B5AsMo2O16 (space group P2/c) by ML-DFT (r2SCAN) => bulk modulus B 35 GPa
V2MoO8(010)/orthorhombic CsPbBr3(010) heterojunction, coincidence cell 2 by ML-r²SCAN+rVV10 with HSE06 band edges => valence-band edge of V2MoO8 above that of CsPbBr3 -2.2 eV
Si2OS3 (space group P2221) by ML-r²SCAN+rVV10 => estimated energy band gap 3.8 eV
amorphous SiO2–HfO2 dielectric stack incorporating a layer of Te–Mo–O with cation fractions of 50% Te and 50% Mo by ML-DFT (r2SCAN) (remark: a learned potential made the glass; this method failed a lab check; the HfO2 is largely crystalline) => Vth shift -0.67 V
Cu2Ta2O7 (space group C2) by ML-hybrid DFT (HSE06) => ε_inf 4.6
C10H21BrN2O (space group P21) by ML-r²SCAN+rVV10 => hole effective mass 12 m₀
(211) Sr4Fe3 surface (space group I-43d) by ML-r²SCAN+rVV10 => E_surf 0.5 J m-2
body-centered cubic rhodium metal, isolated Y impurity by ML-DFT (r2SCAN) => solution energy referenced to the solute's elemental chemical potential -1.3 eV
PdCO4 (space group C2/c), (11-1) surface, from the bulk band edges by ML-hybrid DFT (HSE06) => ionisation energy 8.6 eV
AgMgAlTe3 (space group P-1) by ML-DFT (r2SCAN) => formation energy from the elements -0.6 eV atom⁻¹
Ca12Se5S5 (space group P21/c) by ML-r²SCAN+rVV10 => estimated energy band gap 0.0 eV
(111) ScCrF6 surface (space group Fm-3m), from the bulk band edges by ML-hybrid DFT (HSE06) => ionisation energy 10.2 eV
HfZr3C4 (space group Pm-3m) by ML-DFT (r2SCAN) => modulus of rigidity (G) 179 GPa
amorphous Zn59Zr21W14Sn6 oxide by ML-r²SCAN+rVV10 (remark: a learned potential made the glass) => mass density 6.0 g/cm3
Hf3Tl on amorphous ZrO2 by ML-DFT (r2SCAN) (remark: a learned potential made the glass) => work of separation W_sep without relaxation 3.2 J m-2
(112) Mo5SiCo2 surface (space group I4/mcm) by ML-DFT (r2SCAN) => E_surf 2.9 J m-2
In0.5Ga0.5As/CdS on InP(001) by ML-HSE06+SOC (remark: this method failed a lab check) => valence-band edge of In0.5Ga0.5As above that of CdS 1.4 eV
HoSiAg2F9 (space group P21/c) by ML-r²SCAN0 => static k value 7
1L-PtSe2 supported on CuZn(110) by ML-r²SCAN+rVV10 => ideal work of separation (unrelaxed) 0.9 J m-2
Sn(100)/wurtzite-structured AlN(11−20) interface by ML-r²SCAN+rVV10 with HSE06 band edges => n-type Schottky barrier height 2.6 eV
amorphous Ta2O5-doped SiO2 (1.5 mol% Ta2O5) by ML-DFT (r2SCAN) (remark: a learned potential made the glass) => formation energy per atom -2.9 eV atom⁻¹
I4/mmm NbPd3(001) on F-43m GaSb(100) by ML-r²SCAN+rVV10 with HSE06 band edges (remark: this method failed a lab check) => n-type Schottky barrier height 0.6 eV
Ge9H7Cl2InO2 (space group Cc) by ML-r²SCAN+rVV10 => hole effective mass 1.5 m₀
C13H13NOSe (space group P-1), F on O's site, in the growth that favours it most by ML-r²SCAN+rVV10 with HSE06 band edges (remark: further charges may be stable) => defect formation energy E^f for a mid-gap Fermi level 1.3 eV
YWO2F5 (space group R32), (0001) surface by ML-DFT (r2SCAN) => ionisation energy 9.7 eV
P63/mmc Ti3Al(20-21) on Pnma BaH2(001) by ML-r²SCAN+rVV10 with HSE06 band edges (remark: this method failed a lab check) => n-type Schottky barrier height 0.7 eV
RbIrCdH6 (space group P312) by ML-DFT (r2SCAN) => conduction-band effective mass 0.8 m₀
amorphous B0.92Al0.08O1.5 by ML-DFT (r2SCAN) (remark: a learned potential made the glass) => dielectric constant κ (static) 3.7
C2H6OBF (space group P63) by ML-hybrid DFT (HSE06) => estimated energy band gap 8.2 eV
amorphous Ge36As4Si5Se37Te18 by an ML model of a learned potential => mass density 4.6 g/cm3
junction between In0.3125Ga0.6875As0.1875Sb0.8125 and In0.4375Al0.5625As0.5Sb0.5 grown on InAs(001) by ML-HSE06+SOC (remark: this method failed a lab check) => valence-band edge of In0.3125Ga0.6875As0.1875Sb0.8125 above that of In0.4375Al0.5625As0.5Sb0.5 0.5 eV
(10-1) PmScSiO5 surface (space group P1), from the bulk band edges by ML-DFT (r2SCAN) (remark: 4f levels left out) => ionisation energy 6.8 eV